Machine-learning estimates, not calculations

Within estimated r2SCAN+rVV10, the P63mc CdSe(10-10)/Fm-3m CaTe(100) interface is found to have a work of separation of 0.4 J m⁻².
the Pm-3m YAg(111)/P42/mnm FeGa3(111) interface was studied in estimated r2SCAN+rVV10 (remark: this method failed a lab check: work of separation), where its work of separation equals 2.7 J m⁻².
the P63/mmc CuAlO2(10-10)/I4/mmm SnF4(001) interface was studied in estimated r2SCAN+rVV10, where its work of separation equals 0.4 J m⁻².
the Pm-3n Cr3Si(110)/P-3m1 Ag2F(01-11) interface was studied in estimated r2SCAN+rVV10, where its work of separation equals 3.3 J m⁻².
Within estimated r2SCAN+rVV10, P63/mmc MoS2(0001) on P42/mnm SnO2(110) is found to have a work of separation of 0.4 J m⁻².
the Cmcm ScGe2(010)/Fm-3m Au(110) interface was studied in estimated r2SCAN+rVV10, where its work of separation equals 2.6 J m⁻².
Within estimated r2SCAN+rVV10, Ce(111) on MoC(10−11) (tungsten carbide structure) (remark: this method has passed no lab check, and failed one on pairs that react) is found to have a work of separation of 3.5 J m⁻².
the Pm-3m Ti3InN(100)/Fm-3m Ca(100) interface was studied in estimated r2SCAN+rVV10, where its work of separation equals 1.4 J m⁻².
Within estimated r2SCAN+rVV10, the R-3m MoB2(10-14)/Fm-3m SrSe(100) interface (remark: this method failed a lab check: work of separation) is found to have a work of separation of 0.9 J m⁻².
the Pmc21 ScAlN2(010) [wurtzite (10-10)]/Pm-3m Ca3PN(110) interface was studied in estimated r2SCAN+rVV10, where its work of separation equals 1.2 J m⁻².
Within estimated r2SCAN+rVV10, the Fd-3m LaRu2(111)/Pmmn Cu3Sn(100) interface is found to have a work of separation of 2.3 J m⁻².
Within estimated r2SCAN+rVV10, a Pt(111)/Si-ended V3Si(111) stack (remark: this method has passed no lab check, and failed one on pairs that react) is found to have a work of separation of 5 J m⁻².
the Cmcm ScSi(111)/Pm-3m VIr3(100) interface was studied in estimated r2SCAN+rVV10, where its work of separation equals 4.9 J m⁻².
the Pm-3m ThRh3(100)/Cmcm YSi(010) interface was studied in estimated r2SCAN+rVV10, where its work of separation equals 3.7 J m⁻².
Within estimated r2SCAN+rVV10, the P63/mmc Ti(0001)/Cmcm YSi(010) interface is found to have a work of separation of 2.5 J m⁻².
Within estimated r2SCAN+rVV10, Pd(001) on W2B(101) (CuAl2 structure) (remark: this method has passed no lab check, and failed one on pairs that react) is found to have a work of separation of 5.1 J m⁻².